Estimated by a model fitted to DFT

1. monoclinic zirconium dioxide (P21/c, no. 14), tantalum incorporated on the zirconium sublattice neighboring interstitial nickel (Ta_Zr–Ni_i): surrogate HSE (remark: shallow levels aren't counted) acceptor ionization energy (0/1−) 4.86 eV
2. θ-Al2O3 (C2/m), Mg on Al's site next to Ni on Al's site: surrogate HSE (remark: shallow levels aren't counted) acceptor ionization energy (0/1−) 1.21 eV
3. 3C-silicon carbide, tellurium incorporated on the carbon sublattice neighboring zinc incorporated on the carbon sublattice (Te_C–Zn_C): ML-estimated HSE (remark: shallow levels aren't counted) (1+/0) CTL above the VBM 0.98 eV
4. polar orthorhombic hafnia (Pca21, no. 29), silicon incorporated on the hafnium sublattice neighboring interstitial beryllium (Si_Hf–Be_i): ML-estimated HSE (remark: shallow levels aren't counted) (0/2−) CTL above the VBM 5.17 eV